Surrogate-model predictions

According to estimated r²SCAN+rVV10, R-3m SnSb2Te4(0001) on R-3m GeSb2Te4(0001) has a work of separation of 0.33 J/m².
According to estimated r²SCAN+rVV10, a film of cubic GaAs(110) on tetragonal Ba₂CaWO₆(101) has a work of separation of 0.51 J/m².